At the ML-DFT (PBEsol) level, K6Mn3Al5Ir10Pt27 in P21/m shows an enthalpy of formation of -0.31 eV per atom.
At the ML-r2SCAN+U and HSE06 level, SrNi(SeO4)2 in R-3 shows an electronic part of the relative permittivity (ε_el) of 3.16.
According to ML-r2SCAN+rVV10, 1L-WS2 contacted by Mo (111) has an energy per unit area to separate the interface into unrelaxed slabs of 1.58 J m⁻².
According to ML-hybrid DFT (HSE06), the (10-2) face of C20H24N2O6S2 in P-1 (from the bulk band edges) has an ionization energy of 6.15 eV.
At the ML-r2SCAN with HSE06's shift level, glassy In0.55Sn0.31Al0.14O1.655 (remark: a learned potential made the glass; this method failed a lab check) shows an estimated Tauc-plot optical bandgap of 2.33 eV.
At the ML-hybrid DFT (HSE06) level, Ag2MgSiS4 in I-42m shows an electronic part of the relative permittivity (ε_el) of 5.00.
According to ML-r2SCAN+rVV10 with HSE06 band edges, CuInSe2 (110) (I-42d) covered by HfO2 (110) (Pca21) has a barrier height for holes going from HfO2 to CuInSe2 of -2.98 eV.
At the ML-r2SCAN+rVV10 with HSE06 band edges level, the K (111) (Im-3m)/ScAl3N4 (010) (Cm) [wurtzite (11-20)] interface (remark: this method failed a lab check) shows a Schottky barrier to the conduction band of 1.64 eV.
According to ML-hybrid DFT (HSE06), SrZn2GeSi in P4/nmm has an estimated energy band gap of 0.00 eV.
According to ML-DFT (r2SCAN), potassium gold carbide (KAuC2) in P4/mmm has a CBM effective mass of 0.37 m₀.
According to ML-DFT (r2SCAN), intermetallic CoRhIr2 in P4mm has a modulus of elasticity in shear of 173 GPa.
At the ML-DFT (r2SCAN) level, the (101) surface of GaAl3O6 in P21 shows a surface formation energy of 1.77 J m⁻².
At the ML-DFT (PBEsol) level, gadolinium palladium phosphide (GdPd2P2) in I4/mmm shows an electrical resistivity at 300 K of 23.6 μΩ cm.
According to ML-hybrid DFT (HSE06), the (01-12) face of barium beryllium arsenide (BaBe2As2) in P-3m1 (from the bulk band edges) has an ionization energy of 3.60 eV.
According to ML-DFT (r2SCAN), a film of Hf3Ta on a-ZrO2, interfacial oxygen 2 nm⁻² (remark: a learned potential made the glass; this method failed a lab check) has a Φ_m,eff of 3.65 eV.
According to ML-r2SCAN with HSE06's shift, glassy Al0.52Li0.4Si0.08O1.14 (remark: a learned potential made the glass; this method failed a lab check) has an estimated Tauc-plot optical bandgap of 5.64 eV.
According to ML-DFT (r2SCAN), the Os/Ga2AsP (001) metal-semiconductor junction has an interfacial energy of 1.93 J m⁻².
At the ML-r2SCAN+rVV10 level, amorphous In75Si18Sn7 oxide (remark: a learned potential made the glass) shows an E_form of -2.01 eV per atom.
At the ML-r2SCAN+rVV10 with HSE06 band edges level, Pr2O3 (0001) (P-3m1) covered by PbClF (001) (P4/nmm) (remark: 4f levels left out) shows a barrier height for holes going from PbClF to Pr2O3 of -1.02 eV.
According to ML-DFT (r2SCAN), YC2Ni9 in R3m has a B_0 of 199 GPa.
According to ML-DFT (r2SCAN), the (111) face of intermetallic TiRh6Ir in Fm-3m has a workfunction of 4.97 eV.
According to an ML model of the study of a defect (r2SCAN+rVV10, against HSE06's band edges), an interstitial Pd atom (Pd_i) in AgIn3Sb2Te2 in P-4m2 (remark: further charges may be stable) has a defect formation energy at mid-gap under the most favorable growth conditions of 1.46 eV.
According to ML-r2SCAN+rVV10 with HSE06 band edges, the Ag (100) (Fm-3m)/ZnGa2Te4 (001) (I-4) interface (remark: this method failed a lab check) has a Schottky barrier to the conduction band of 0.84 eV.
According to ML-DFT (r2SCAN), the (103) face of Y4Ge2N in I4/mmm has a workfunction of 2.51 eV.
According to ML-r2SCAN+rVV10, Si10H15NO3 in P21 has a CBM effective mass of 2.58 m₀.
At the ML-DFT (r2SCAN) level, thallium phosphide (TlP5) in Pmc21 shows a m_h* of 1.22 m₀.
At the ML-r2SCAN+rVV10 level, RbSnIF2 in Cmc21 shows a CBM effective mass of 0.75 m₀.
According to ML-r2SCAN+rVV10, the (001) surface of Eu2O2(SO4) in C2/c has a surface formation energy of 0.93 J m⁻².
According to ML-r2SCAN+rVV10, CuZn(110) on W-ended WC(0001) (tungsten carbide structure) (remark: this method failed a lab check) has a work of separation (WoS) of 3.98 J m⁻².
At the ML-HSE06 on a learned potential's paths level, S migration by the interstitial mechanism in Zn4TeS3 in P-43m (path: the easiest) shows a migration barrier of 0.61 eV.
At the ML-DFT (PBEsol) level, intermetallic Co2TiIn in I4122 shows an electrical resistivity at 300 K of 32.6 μΩ cm.
According to ML-DFT (r2SCAN), Sr15Al6Si18Ge in Cmmm has an estimated energy band gap of 0.00 eV.